Formula  Space group  Method  Result
Dy(SO3)F  P21/m  ML-HSE06  high-frequency dielectric constant ε∞ 2.61
LiMgGaS3  Cm  ML-HSE06  high-frequency dielectric constant ε∞ 4.18
Ga₂Si₂O₇  C2/m  ML-r2SCAN  high-frequency dielectric constant ε∞ 3.21
Ca₂SnGeS₄  P3₁  ML-HSEsol  high-frequency dielectric constant ε∞ 7.95
BiCu₂SbS₄  P3m1  ML-r2SCAN and r2SCAN+rVV10  high-frequency dielectric constant ε∞ 13.4
PbSnO₄  P2₁2₁2  ML-HSE06  high-frequency dielectric constant ε∞ 4.91
BaErFe₄O₇  C2  ML-HSE06  high-frequency dielectric constant ε∞ 4.59
RbHgO  I222  ML-r2SCAN  high-frequency dielectric constant ε∞ 3.83
Sr₂Zn₃O₄Br₂  C2/m  ML-PBEsol+U  high-frequency dielectric constant ε∞ 3.73
Ca₂ZnN₂  I4/mmm  ML-HSE06  high-frequency dielectric constant ε∞ 5.39
Cs2Rb3Ba2Nb2O8F3  C2  ML-r2SCAN  electronic part of the relative permittivity at the r²SCAN level 2.82
sodium iron double molybdate  C2/c  ML-HSE06  high-frequency dielectric constant ε∞ 3.50
rubidium iron molybdate  P3̄  ML-HSE06  high-frequency dielectric constant ε∞ 3.19
K₃OBr  Pnma  ML-HSE06  high-frequency dielectric constant ε∞ 2.61
La₂InAlO₆  P2₁/c  ML-HSE06  high-frequency dielectric constant ε∞ 4.16
ScGa₇P₈  F4̄3m  ML-r2SCAN  high-frequency dielectric constant ε∞ 9.6